Estimates for ideal, clean interfaces

ML-estimated r2SCAN+rVV10 predicts that Pm-3m TaIr3(100) on Amm2 BaTiO3(100) (remark: this method failed a lab check: work of separation) has a work of separation (WoS) of 3.77 J/m². ML-estimated r2SCAN+rVV10 predicts that hexagonal HfB2(0001) on 1T-PtTe2(0001) has a work of separation (WoS) of 2.42 J/m². ML-estimated r2SCAN+rVV10 gives a Li(110) coating on thortveitite-type Y2Si2O7(110) (remark: this method failed a lab check: a work of adhesion's change between two substrates) an interfacial cleavage energy of 1.21 J/m². ML-estimated r2SCAN+rVV10 gives trigonal Co2AlSi2(11-20) on CsCl-type YbPd(110) a work of separation (WoS) of 2.86 J/m².